Approximate values from a learned model for possibly hypothetical materials (not calculations)

[ML-r²SCAN+rVV10 shifted to the HSE06 gap] B3 Ca1 Hf1 La1 N6 (P-1): direct-transition absorption coefficient α(589 nm) = 0.0 per μm